Estimates, from a fitted model

For each compound: ML-estimated longitudinal sound velocity [km/s]; ML-estimated formation energy [eV atom⁻¹]; ML-estimated mean atomic volume [Å³]; ML-estimated Debye characteristic temperature [K]; ML-estimated incompressibility [gigapascals]
LiTb(CN₂)₂ = 5.6 -0.79 12.66 378 79
MgCSeS₄ = 3.9 -0.41 22.5 240 18.4
KSn₃I₁₃ = 1.9 -0.54 44.6 98.3 9.1
LiTi₃InN = 6.4 -0.8 14.54 413 130
ZrCoMo (P6₃/mmc) = 5.3 -0.23 15.97 316 176
KCl₀.₁Br₀.₉ = 3.1 -2.1 35.5 174 15.7
Co₅Si = 6.1 -0.20 11.01 449 198
ZrFeSn = 5.1 -0.46 18.23 349 125